formula & functional & result \\
\hline
PbTi3O7(001) [P21/m] with a magnesium chloride (0001) [P-3m1] overlayer & ML-r2SCAN+rVV10 with HSE06 band edges & valence band offset (MgCl2 relative to PbTi3O7) -2.13 eV \\
lanthanum disilicate (011) [P21/c] with a copper aluminum disulfide (110) [I-42d] overlayer & ML-r2SCAN+rVV10 with HSE06 band edges & valence band offset (CuAlS2 relative to La2Si2O7) 1.80 eV \\
aluminum arsenide (110) [F-43m] with a silver aluminum selenide (110) [I-42d] overlayer & ML-r2SCAN+rVV10 with HSE06 band edges & valence band offset (AgAlSe2 relative to AlAs) -0.62 eV \\
Fm-3m RbCl(110) on Fm-3m ZrO2(111) & ML-r2SCAN+rVV10 with HSE06 band edges & valence band offset (RbCl relative to ZrO2) -0.30 eV \\
scandium(III) selenide (001) [Fddd] with a zinc fluoride (101) [P42/mnm] overlayer, coincidence cell 2 & ML-r2SCAN+rVV10 with HSE06 band edges & valence band offset (ZnF2 relative to Sc2Se3) -4.15 eV \\
P63/mmc BaAgP(10-12) on C2/c SrGa4O7(100) & ML-r2SCAN+rVV10 with HSE06 band edges & valence band offset (BaAgP relative to SrGa4O7) 3.50 eV \\
P31c Si3N4(10-10) on I-42d CuGaS2(110), fit 2 & ML-r2SCAN+rVV10 with HSE06 band edges & valence band offset (Si3N4 relative to CuGaS2) -1.18 eV \\
F-43m InSb(111)A on P63/mmc MoTe2(0001) & ML-r2SCAN+rVV10 with HSE06 band edges & valence band offset (InSb relative to MoTe2) 0.89 eV \\
sodium chloride (100) [Fm-3m] with a scandium nitride (100) [Fm-3m] overlayer & ML-r2SCAN+rVV10 with HSE06 band edges & valence band offset (ScN relative to NaCl) 3.74 eV \\
Na2PtO2(001) [Immm] with a tin tungstate (010) [Pnna] overlayer & ML-r2SCAN+rVV10 with HSE06 band edges & valence band offset (SnWO4 relative to Na2PtO2) -0.63 eV \\
InPS4(100) [I-4] with a BST50(110) [I4mm] [perovskite (100)] overlayer & ML-r2SCAN+rVV10 with HSE06 band edges & valence band offset (BaSrTi2O6 relative to InPS4) 0.98 eV \\
selenium(10-10) [P3121] with a tin selenide (100) [Pnma] overlayer & ML-r2SCAN+rVV10 with HSE06 band edges & valence band offset (SnSe relative to Se) 0.67 eV \\